Output of a DFT surrogate for known or invented materials (not simulated directly):

Calculations on ZnGa(CN2)N [P-421m] with ML-r2SCAN meta-GGA yield an effective mass of electrons in the (001) plane of 0.43 m_e.